Estimates from a network trained on simulations for materials that may not exist (not calculations):

Within ML-HSE06 + spin-orbit coupling, CdS/CdSe on Si(001) (remark: this method failed a lab check) is found to have an electron barrier from the first layer into the second of -0.08 eV.
Within ML-HSE06 + spin-orbit coupling, the junction between In0.125Al0.875As0.25Sb0.75 and GaSb0.75P0.25 on InP(001) (remark: this method failed a lab check) is found to have an electron barrier from the first layer into the second of -0.11 eV.